## CeSe2O6 (space group #14), 300 K
ML-r2SCAN results
isotopically pure lattice thermal conductivity: 2.0 W/(m K)

## CeNiPb (space group F-43m), temperature: 300
ML-r2SCAN results
mean lattice thermal conductivity with one isotope of each element at 300 K by the Boltzmann equation in r2SCAN: 6 W/(m K)

## Cr4Rb2O7 (space group #11), 300 K
ML-r2SCAN results
isotopically pure lattice thermal conductivity: 12 W/(m K)

## Zn3Mg3Se2S4 (space group #70)
ML-r²SCAN+rVV10 results
mean lattice thermal conductivity with one isotope of each element at 300 K by the Boltzmann equation in r2SCAN: 5 W/(m K)

## CaBeCu6O8 (space group #123), 300 K
ML-r²SCAN+U results
isotopically pure lattice thermal conductivity: 10 W/(m K)

## C15H9BrCrO3 (space group P-1)
ML-r2SCAN results
mean lattice thermal conductivity with one isotope of each element at 300 K by the Boltzmann equation in r2SCAN: 1.5 W/(m K)

## SnAg2SiSe4 (space group #31), 300 K
ML-r²SCAN+rVV10 results
isotopically pure lattice thermal conductivity: 0.5 W/(m K)

## TiONH (space group #62)
ML-r²SCAN+rVV10 results
mean lattice thermal conductivity with one isotope of each element at 300 K by the Boltzmann equation in r2SCAN: 11 W/(m K)

## InGaTeSe (space group #160), 300 K
ML-r²SCAN+rVV10 results
isotopically pure lattice thermal conductivity: 7 W/(m K)

## WBaTeO5H2 (space group #14), 300 K
ML-r2SCAN results
isotopically pure lattice thermal conductivity: 1.2 W/(m K)

## Fe4SrRaO8 (space group #162), 300 K
ML-r²SCAN+U results
isotopically pure lattice thermal conductivity: 1.8 W/(m K)

## MoAlFeO6 (space group #163), 300 K
ML-r²SCAN+U results
isotopically pure lattice thermal conductivity: 6 W/(m K)

## Al4BeSi2Sb5As (space group #1)
ML-r²SCAN+rVV10 results
mean lattice thermal conductivity with one isotope of each element at 300 K by the Boltzmann equation in r2SCAN: 38 W/(m K)

## VNaN2 (space group #33)
ML-r2SCAN results
mean lattice thermal conductivity with one isotope of each element at 300 K by the Boltzmann equation in r2SCAN: 7 W/(m K)

## CaGa2O4 (space group P212121), at 300 K
ML-r2SCAN results
isotopically pure lattice thermal conductivity: 3 W/(m K)

## W9InLiSe7S12 (space group #194), 300 K
ML-r2SCAN results
isotopically pure lattice thermal conductivity: 10 W/(m K)

## PuP5 (space group #11), 300 K
ML-r2SCAN results
isotopically pure lattice thermal conductivity: 6 W/(m K)

## GeW18S35 (space group P3m1)
ML-r²SCAN+rVV10 results
mean lattice thermal conductivity with one isotope of each element at 300 K by the Boltzmann equation in r2SCAN: 44 W/(m K)

## PdK2S2 (space group #71), 300 K
ML-r²SCAN+rVV10 results
isotopically pure lattice thermal conductivity: 4 W/(m K)

## Y2TlSbS3O16 (space group Cmc21), at 300 K
ML-r2SCAN results
isotopically pure lattice thermal conductivity: 1.1 W/(m K)

## Mg2CuSr2P3 (space group #194), 300 K
ML-r2SCAN results
isotopically pure lattice thermal conductivity: 5 W/(m K)

## PbFe2(P2O7)2 (space group P-1), at 300 K
ML-r²SCAN+U results
isotopically pure lattice thermal conductivity: 1.9 W/(m K)

## ZnCa2As2 (space group #36), 300 K
ML-r²SCAN+rVV10 results
isotopically pure lattice thermal conductivity: 2.6 W/(m K)

## Be4Te3O (space group #115), 300 K
ML-r2SCAN results
isotopically pure lattice thermal conductivity: 30 W/(m K)

## Mg10As6O24Se (space group #147), 300 K
ML-r2SCAN results
isotopically pure lattice thermal conductivity: 4 W/(m K)

## CsCa3GeBi (space group #129), temperature: 300
ML-r2SCAN results
mean lattice thermal conductivity with one isotope of each element at 300 K by the Boltzmann equation in r2SCAN: 1.4 W/(m K)

## SnPdSrSe2S2 (space group #125), 300 K
ML-r2SCAN results
isotopically pure lattice thermal conductivity: 1.6 W/(m K)

## ThO2 (space group P42/mnm)
ML-r²SCAN+rVV10 results
mean lattice thermal conductivity with one isotope of each element at 300 K by the Boltzmann equation in r2SCAN: 17 W/(m K)

## PaCsAs2 (space group #194), 300 K
ML-r2SCAN results
isotopically pure lattice thermal conductivity: 3.1 W/(m K)

## Ta2Mg2O7 (space group #227), 300 K
ML-r2SCAN results
isotopically pure lattice thermal conductivity: 2.1 W/(m K)

## ordered Mg0.875Zn0.125O (space group #58)
ML-r2SCAN results
mean lattice thermal conductivity with one isotope of each element at 300 K by the Boltzmann equation in r2SCAN: 20 W/(m K)

## Ca4GaSb3O13 (space group P21), at 300 K
ML-r2SCAN results
isotopically pure lattice thermal conductivity: 3.1 W/(m K)